Approximate values: calculated results with some random noise added.

Using approximate r2SCAN+rVV10 with HSE06 band edges, we find that the hole barrier from the lower sheet into the upper for 1L-PbI$_2$/1L-PtTeS (remark: this method failed a lab check: barrier for holes) is about 0.58 eV.
This section concerns the complex formed by a P atom occupying a Si lattice site and the H interstitial in zincblende Si$_{0.5}$Ge$_{0.5}$ (an ordered alloy) (remark: P_Si(+1) can rearrange into a lower defect), whose binding energy (positive if they attract) (between neutral defects) in approximate HSE06 is 1.57 eV.
Checked the approximate r2SCAN+rVV10 with HSE06 band edges electron barrier from the lower sheet into the upper for PbO on LaOBr and got about 0.8 eV.
Question: For the junction between Si and Si$_{1-x}$Ge$_x$ (x = 0.6875), pseudomorphic on Si$_{0.84375}$Ge$_{0.15625}$(001), what is the hole barrier from the first layer into the second in approximate HSE06 with spin–orbit coupling? Answer: about -0.7 eV.
For Sn in place of Al or Ga at the interface of AlN on GaN(0001) (2.85×10¹⁴ per cm²), the segregation energy (from the interior of GaN) at the approximate r2SCAN level of theory is 0.13 eV.
With approximate r2SCAN, the lowest energy found relative to the nearest pair (charge +3, 3.73 Å apart) for the complex formed by a Nb atom occupying a Hf lattice site and an O vacancy in monoclinic HfO$_2$ (No. 14) is -0.06 eV.
We report the approximate r2SCAN segregation energy (from the interior of Si0.75Ge0.25) for Sn in place of Ge or Si at the interface of Si0.75Ge0.25 on Si(110) (1.19×10¹⁴ per cm²) (remark: the alloy is an ordered stand-in) as about 0.0 eV.
If approximate HSE06 is used for the complex formed by a Si atom occupying a Sb lattice site and a Sb vacancy in GaSb (remark: Si_Sb–v_Sb can rearrange into a lower defect; v_Sb can rearrange into a lower defect), the resulting binding energy (positive if they attract) (Si_Sb(-1) + v_Sb(+1) + 2 h⁺ → Si_Sb–v_Sb(+2)) is 0.56 eV.
Turning to the complex formed by a B-on-N antisite and a B-on-N antisite in hexagonal BN, the approximate HSE06 binding energy (positive if they attract) (between neutral defects) amounts to about 3.2 eV.
If you need the binding energy (positive if they attract) (Fermi level at mid-gap) for the complex formed by substitutional N and substitutional Se in Si, approximate HSE06 gives about 2.57 eV.
The entry for substitutional Be in diamond (C) records the approximate r2SCAN transition level above valence band (0/-1) as 0.5 eV.
The approximate HSE06 data give the valence band offset (InAs less GaSb) for the interface of InAs on GaSb(001) as about -0.55 eV.
